# Values estimated by a neural network for materials that may not exist

crystal  method  free energy of segregation to grain boundaries [eV]
zirconium in aluminum at 500 K  ML-DFT (r2SCAN)  -0.45